crystal  symmetry  functional  remark  estimated VBM–CBM gap [eV]
Cs2Po5  C2/m  ML-r2SCAN+rVV10  -  0.14
La2UInMo2C3  I-42m  ML-DFT (r2SCAN)  -  0.00
KBa2TcO6  Imma  ML-DFT (r2SCAN)  -  1.42
MgBr2  Fm-3m  ML-DFT (r2SCAN)  -  4.68
ZrGa2FeGe12  Pmma  ML-DFT (PBEsol)  -  0.00
CaPd2AsP  I4/mmm  ML-DFT (r2SCAN)  -  0.00
Sr2LaO3  R-3m  ML-DFT (r2SCAN)  -  0.00
La2NSCl  C2/m  ML-r2SCAN+rVV10  -  2.24
TmVO4  I41/amd  ML-r2SCAN+rVV10  4f levels left out  3.34
Ti5Al3B  P63/mcm  ML-DFT (r2SCAN)  -  0.00
MgAl2FeSe5  P4bm  ML-DFT (PBEsol)  -  0.30
Ba2BiSb2  P4/mbm  ML-r2SCAN+rVV10  -  0.00
NaCdPO4  Cmcm  ML-DFT (r2SCAN)  -  3.30
HoMg3Tc16O36  P1  ML-r2SCAN+U  4f levels left out  0.80
Hg2Zn3O5  P21  ML-r2SCAN+rVV10  -  0.73
Ca7LaO3  P3m1  ML-rev-vdW-DF2  -  0.00
Li2Cd3SiTe3Se3  P1  ML-DFT (r2SCAN)  -  1.80
SrGa2GeSiO8  P-1  ML-DFT (r2SCAN)  -  4.21
BaY3TlSi3B6O21  P-1  ML-DFT (r2SCAN)  -  4.95
Ho2Al3Ge4  Cmce  ML-DFT (r2SCAN)  4f levels left out  0.00
Ti4Mo3  C2/m  ML-DFT (r2SCAN)  -  0.00
LaMo3(BO3)4  R32  ML-r2SCAN+U  -  3.93
CuCdNi  C2/m  ML-DFT (r2SCAN)  -  0.00
NaLiMgGeS4  Pc  ML-r2SCAN+rVV10  -  3.32